orthorhombic MgPd₂O₃ (space group Pnma) was studied in ML-r2SCAN, where its stiffness matrix element C12 equals 101 GPa.
Within ML-r2SCAN+rVV10, monoclinic La₆P₃TeSe₂ (space group C2/m) is found to have a stiffness matrix element C12 of 25 GPa.
Within ML-r2SCAN, rhombohedral EuGe₅In (space group R3̄m) is found to have a stiffness matrix element C12 of 38 GPa.
Within ML-r2SCAN+U, monoclinic Mg₂MnSbO₆ (space group P2₁/m) is found to have a stiffness matrix element C12 of 105 GPa.
monoclinic Rb₂Np₂SnSe₆ (space group C2/m) was studied in ML-r2SCAN, where its stiffness matrix element C12 equals 20 GPa.
Within ML-r2SCAN, trigonal Os₆Pd₂Pt₃Au₄ (space group P31m) is found to have a stiffness matrix element C12 of 180 GPa.
orthorhombic Ru₆Mg₅Al (space group Cmmm) was studied in ML-r2SCAN, where its stiffness matrix element C12 equals 75 GPa.
Within ML-r2SCAN+rVV10, trigonal IrTe₂ (space group P3̄m1) is found to have a stiffness matrix element C12 of 61 GPa.
monoclinic Sr₂PtTeO₆ (space group C2/m) was studied in ML-r2SCAN, where its stiffness matrix element C12 equals 58 GPa.
orthorhombic Cr₆Sb₂Pd₂₁ (space group Cmcm) was studied in ML-r2SCAN, where its stiffness matrix element C12 equals 136 GPa.
orthorhombic Ti₃₀Al₂Re₂₅Si₃ (space group Pmmn) was studied in ML-r2SCAN, where its stiffness matrix element C12 equals 147 GPa.
Within ML-r2SCAN, LaNbSi (space group Pnma) is found to have a stiffness matrix element C12 of 65 GPa.
tetragonal Mg₄IrGa (space group I4/mcm) was studied in ML-r2SCAN, where its stiffness matrix element C12 equals 54 GPa.
Within ML-r2SCAN, Nb3Ru4Zn (space group P4/mmm) is found to have a stiffness matrix element C12 of 179 GPa.
Within ML-r2SCAN, rhombohedral Nb₃V₈O (space group R3m) is found to have a stiffness matrix element C12 of 164 GPa.
Within ML-r2SCAN+rVV10, triclinic C₈H₈HoBrO₉ (space group P1̄) is found to have a stiffness matrix element C12 of 18 GPa.
Within ML-r2SCAN, monoclinic Sr₁₀La₄Bi₆Se₂₅ (space group P2₁/m) is found to have a stiffness matrix element C12 of 26 GPa.
Within ML-r2SCAN+rVV10, triclinic Te₃H₁₄FGe₂InN₂O₇ (space group P1̄) is found to have a stiffness matrix element C12 of 16 GPa.
Within ML-r2SCAN, monoclinic LaMgB₅O₁₀ (space group P2₁/c) is found to have a stiffness matrix element C12 of 99 GPa.
cubic Al₃AuSe₄S (space group Fm3̄m) was studied in ML-r2SCAN+rVV10, where its stiffness matrix element C12 equals 69 GPa.
monoclinic W₂₃Rh₄₈Si (space group Pm) was studied in ML-r2SCAN, where its stiffness matrix element C12 equals 206 GPa.
Within ML-r2SCAN+U and HSE06, MnTiTaO6 (space group P42nm) is found to have a stiffness matrix element C12 of 191 GPa.
Within ML-r2SCAN, orthorhombic Zn₃Sb₈Pd₉Pt₄ (space group Pmn2₁) is found to have a stiffness matrix element C12 of 111 GPa.
orthorhombic Ni₃Ru₄Al (space group Pmmm) was studied in ML-r2SCAN, where its stiffness matrix element C12 equals 204 GPa.